Q: What does ML-r2SCAN meta-GGA give for NdP5O14 in P2_1/c?
A: The electronic part of the relative permittivity (εel) is 2.6.

Q: What does ML-r²SCAN with hybrid band edges give for amorphous SmLaO3 on top of Si (remark: a learned potential made the glass; this method failed a lab check; 4f levels left out)?
A: The electron barrier height is 1.7 eV.